Surrogate-model predictions

When Pt(001) on KTaO3(110) (cubic perovskite structure) is calculated with ML-predicted r²SCAN+rVV10 (remark: this method failed a lab check: a work of adhesion's change between two substrates), the work of separation is 1.07 J/m².
We ran ML-predicted r²SCAN+rVV10 on Fdd2 Ba3P4(110) on top of P21/c NdSe2(100) and found that its work of separation is 0.65 J/m².
We ran ML-predicted r²SCAN+rVV10 on P4/mmm TiAl(101) on top of Fm-3m CoSi2(111) and found that its work of separation is 3.41 J/m².
We ran ML-predicted r²SCAN+rVV10 on Fm-3m VN(100) on top of F-43m YPtSb(100) (remark: this method failed a lab check: work of separation) and found that its work of separation is 1.55 J/m².
When P41212 SiO2(001) on top of Fmmm Cs2P3(001) is calculated with ML-predicted r²SCAN+rVV10, the work of separation is 0.73 J/m².
We ran ML-predicted r²SCAN+rVV10 on P-3m1 Co2AlSi2(11-20) on P-6m2 WC(10-10) and found that its work of separation is 3.85 J/m².
We ran ML-predicted r²SCAN+rVV10 on Fd-3m Pd13Te3(111) on top of P-3m1 TiS2(0001) (remark: this method failed a lab check: work of separation) and found that its work of separation is 1.46 J/m².
We ran ML-predicted r²SCAN+rVV10 on ZrC(001) with a La(001) overlayer (remark: this method has passed no lab check, and failed one on pairs that react) and found that its work of separation is 1.98 J/m².
When P42/mnm GeO2(100) on top of C2/m Al2O3(100) is calculated with ML-predicted r²SCAN+rVV10, the work of separation is 0.61 J/m².
We ran ML-predicted r²SCAN+rVV10 on Fm-3m Cu(100) on Fd-3m YNi2(100) and found that its work of separation is 3.54 J/m².
When R-3m PdCoO2(0001) on top of I4mm Pb2ZrTiO6(110) [perovskite (100)] is calculated with ML-predicted r²SCAN+rVV10 (remark: this method failed a lab check: work of separation), the work of separation is 2.23 J/m².
When P-6m2 MoP(0001) on top of C2/m MgV2O6(001) is calculated with ML-predicted r²SCAN+rVV10 (remark: this method failed a lab check: work of separation), the work of separation is 2.09 J/m².
We ran ML-predicted r²SCAN+rVV10 on F-43m ErNiSb(110) on Fm-3m SnF3(110) and found that its work of separation is 2.07 J/m².
We ran ML-predicted r²SCAN+rVV10 on P3121 IrGe4(10-11) on Immm Ti3B4(001) and found that its work of separation is 2.96 J/m².
When P21/m Ta2Se3(10-1) on I41/amd Sn(110) is calculated with ML-predicted r²SCAN+rVV10, the work of separation is 0.48 J/m².
When Fm-3m ZrB12(100) on top of I4/mmm In(001) is calculated with ML-predicted r²SCAN+rVV10, the work of separation is 2.03 J/m².
We ran ML-predicted r²SCAN+rVV10 on R-3 CaMgC2O6(10-11) on P3121 GeO2(10-10) and found that its work of separation is 1.52 J/m².
When P-421c Pd4S(001) on top of R-3m PdCoO2(0001) is calculated with ML-predicted r²SCAN+rVV10, the work of separation is 3.66 J/m².
When Imm2 Cu2SnTe3(010) on top of P21/c As2Se3(010) is calculated with ML-predicted r²SCAN+rVV10 (remark: this method failed a lab check: work of separation), the work of separation is 0.37 J/m².
When P6/mmm YB2(10-11) on top of Pm-3m UO3(110) is calculated with ML-predicted r²SCAN+rVV10 (remark: this method failed a lab check: work of separation), the work of separation is 2.21 J/m².
When Pm-3m TmTl(100) on P4/nmm SrHCl(001) is calculated with ML-predicted r²SCAN+rVV10 (remark: this method failed a lab check: work of separation), the work of separation is 0.61 J/m².
When P63mc ZnS(0001)A [4H polytype] on top of Pnma GeSe(100) is calculated with ML-predicted r²SCAN+rVV10, the work of separation is 0.27 J/m².
When I4/mmm Ca2ZnN2(110) on top of Fd-3m Ge(110) is calculated with ML-predicted r²SCAN+rVV10, the work of separation is 1.4 J/m².
When Cu(111) on Sr-ended SrVO3(001) (cubic perovskite structure) is calculated with ML-predicted r²SCAN+rVV10 (remark: this method has passed no lab check, and failed one on pairs that react), the work of separation is 1.04 J/m².
We ran ML-predicted r²SCAN+rVV10 on CuPd(110) on NiSi(111) (MnP structure) (remark: this method has passed no lab check, and failed one on pairs that react) and found that its work of separation is 3.54 J/m².
We ran ML-predicted r²SCAN+rVV10 on Fm-3m NaF(100) on top of P4/nmm LaOCl(001) and found that its work of separation is 0.24 J/m².
We ran ML-predicted r²SCAN+rVV10 on Cmcm VB(001) on P63/mmc AuSn(10-10) and found that its work of separation is 2.34 J/m².
We ran ML-predicted r²SCAN+rVV10 on Pm-3n Mo3Ge(100) on Pnna GeAsSe(001) (remark: this method failed a lab check: work of separation) and found that its work of separation is 2.29 J/m².
We ran ML-predicted r²SCAN+rVV10 on Fm-3m Pd(111) on top of R-3c InF3(0001) (remark: this method failed a lab check: work of separation) and found that its work of separation is 0.81 J/m².
When R-3 ScCl3(0001) on top of P63mc AlN(0001)B is calculated with ML-predicted r²SCAN+rVV10, the work of separation is 0.53 J/m².
When TiAl-ended Ti3AlN(001) with a Re(0001) overlayer is calculated with ML-predicted r²SCAN+rVV10 (remark: this method has passed no lab check, and failed one on pairs that react), the work of separation is 4.23 J/m².
When P63/mmc Al5C3N(0001) on top of F-43m GaSb(111)B is calculated with ML-predicted r²SCAN+rVV10, the work of separation is 0.62 J/m².